Neural-network predictions for materials that may not exist (not calculations).

AlGaN2(010) (Pmc2_1) [wurtzite (10-10)] covered by ScB2(10-11) (P6/mmm) by ML-r2SCAN+rVV10 (remark: this method failed a lab check) -> work of separation 2.52 J/m²